## In0.0625Al0.9375Sb/In0.6875Al0.3125As on InP(001)
ML-HSE06+SOC results
remark: this method failed a lab check
band offset CBM(second layer) − CBM(first layer): -0.6 eV

## junction between Al₀.₈₇₅Ga₀.₁₂₅As₀.₆₂₅P₀.₃₇₅ and AlAs₀.₇₅P₀.₂₅ grown on GaAs(001)
ML-HSE06+SOC results
remark: this method failed a lab check
band offset CBM(second layer) − CBM(first layer): 0.0 eV

## junction between In₀.₄₃₇₅Ga₀.₅₆₂₅As and Hg₀.₀₆₂₅Cd₀.₉₃₇₅S₀.₈₁₂₅Se₀.₀₆₂₅Te₀.₁₂₅ grown on In₀.₃₇₅Al₀.₆₂₅As(001)
ML-HSE06+SOC results
remark: this method failed a lab check
band offset CBM(second layer) − CBM(first layer): -0.1 eV

## junction between InAs and In₀.₄₃₇₅Ga₀.₅₆₂₅P₀.₅Sb₀.₅ grown on AlAs₀.₈₇₅Sb₀.₁₂₅(001)
ML-HSE06+SOC results
remark: this method failed a lab check
band offset CBM(second layer) − CBM(first layer): 0.8 eV

## junction between In₀.₈₁₂₅Al₀.₁₈₇₅As and GaAs grown on InP(001)
ML-HSE06+SOC results
remark: this method failed a lab check
band offset CBM(second layer) − CBM(first layer): 0.1 eV

## junction between In₀.₂₅Al₀.₆₂₅Ga₀.₁₂₅As₀.₂₅P₀.₇₅ and In₀.₅Al₀.₃₇₅Ga₀.₁₂₅As grown on AlSb(001)
ML-HSE06+SOC results
remark: this method failed a lab check
band offset CBM(second layer) − CBM(first layer): -0.2 eV

## junction between GaN and In₀.₂₅Al₀.₄₃₇₅Ga₀.₃₁₂₅N grown on Al₀.₁₂₅Ga₀.₈₇₅N(0001)
ML-HSE06+SOC results
remark: this method failed a lab check
band offset CBM(second layer) − CBM(first layer): -0.2 eV

## In0.25Ga0.75As0.125P0.875/GaAs0.25P0.75 on In0.125Ga0.875P(001)
ML-HSE06+SOC results
remark: this method failed a lab check
band offset CBM(second layer) − CBM(first layer): 0.0 eV

## ZnTe/Hg0.1875Cd0.5Mg0.3125Se on CdS0.5Te0.5(001)
ML-HSE06+SOC results
remark: this method failed a lab check
band offset CBM(second layer) − CBM(first layer): -1.2 eV

## junction between Si₀.₇₅Ge₀.₁₅₆₂₅Sn₀.₀₉₃₇₅ and Si₀.₉₀₆₂₅Sn₀.₀₉₃₇₅ grown on Zn₀.₂₅Cd₀.₇₅Se(001)
ML-HSE06+SOC results
remark: this method failed a lab check
band offset CBM(second layer) − CBM(first layer): 0.0 eV

## Al0.9375Ga0.0625As/In0.1875Al0.5625Ga0.25As on GaAs(001)
ML-HSE06+SOC results
remark: this method failed a lab check
band offset CBM(second layer) − CBM(first layer): 0.2 eV

## MgSe/MgSe0.875Te0.125 on GaAs(001)
ML-HSE06+SOC results
remark: this method failed a lab check
band offset CBM(second layer) − CBM(first layer): 0.0 eV

## Si0.25Ge0.75/Si0.46875Ge0.53125 on GaAs(110)
ML-HSE06+SOC results
remark: this method failed a lab check
band offset CBM(second layer) − CBM(first layer): -0.1 eV

## AlAs0.4375Sb0.5625/In0.625Al0.375As on InP(110)
ML-HSE06+SOC results
remark: this method failed a lab check
band offset CBM(second layer) − CBM(first layer): -0.5 eV

## junction between AlAs₀.₉₃₇₅P₀.₀₆₂₅ and In₀.₃₁₂₅Ga₀.₆₈₇₅As₀.₈₁₂₅P₀.₁₈₇₅ grown on InP(001)
ML-HSE06+SOC results
remark: this method failed a lab check
band offset CBM(second layer) − CBM(first layer): -0.5 eV

## junction between ZnTe and In₀.₅₆₂₅Ga₀.₄₃₇₅As grown on GaSb(001)
ML-HSE06+SOC results
remark: this method failed a lab check
band offset CBM(second layer) − CBM(first layer): -1.5 eV

## GaAs0.125Sb0.875/In0.75Ga0.25As0.5625Sb0.4375 on InP(001)
ML-HSE06+SOC results
remark: this method failed a lab check
band offset CBM(second layer) − CBM(first layer): -0.6 eV

## junction between In₀.₁₈₇₅Al₀.₈₁₂₅P and In₀.₆₂₅Ga₀.₃₇₅As grown on InP(001)
ML-HSE06+SOC results
remark: this method failed a lab check
band offset CBM(second layer) − CBM(first layer): -0.5 eV

## junction between InP₀.₆₈₇₅Sb₀.₃₁₂₅ and Hg₀.₅Cd₀.₅Se grown on InAs(001)
ML-HSE06+SOC results
remark: this method failed a lab check
band offset CBM(second layer) − CBM(first layer): -0.6 eV

## junction between In₀.₆₂₅Ga₀.₃₇₅As₀.₁₂₅P₀.₈₇₅ and In₀.₈₁₂₅Ga₀.₁₈₇₅P grown on InP(001)
ML-HSE06+SOC results
remark: this method failed a lab check
band offset CBM(second layer) − CBM(first layer): 0.0 eV

## junction between Hg₀.₆₂₅Mg₀.₃₇₅S and Al₀.₈₇₅Ga₀.₁₂₅As₀.₉₃₇₅Sb₀.₀₆₂₅ grown on InP(001)
ML-HSE06+SOC results
remark: this method failed a lab check
band offset CBM(second layer) − CBM(first layer): 1.0 eV

## CdS/In0.6875Al0.3125As on ZnSe0.5Te0.5(001)
ML-HSE06+SOC results
remark: this method failed a lab check
band offset CBM(second layer) − CBM(first layer): 0.3 eV

## junction between GaAs₀.₂₅Sb₀.₇₅ and In₀.₄₃₇₅Al₀.₅₆₂₅As₀.₈₇₅Sb₀.₁₂₅ grown on MgS₀.₃₁₂₅Te₀.₆₈₇₅(001)
ML-HSE06+SOC results
remark: this method failed a lab check
band offset CBM(second layer) − CBM(first layer): 0.1 eV

## junction between In₀.₆₂₅Al₀.₃₇₅Sb and Al₀.₉₃₇₅Ga₀.₀₆₂₅Sb grown on GaSb(110)
ML-HSE06+SOC results
remark: this method failed a lab check
band offset CBM(second layer) − CBM(first layer): 0.3 eV